Predictions of a model fitted to DFT for possibly hypothetical materials (not calculations):

ML-DFT-r2SCAN predicts that As1 In3 O7 (space group C222₁) has an electron polaron mass of 0.308 m_e. ML-DFT-r2SCAN gives CaAl2Ge2O8 (space group C2/c) an electron polaron mass of 0.77 m_e.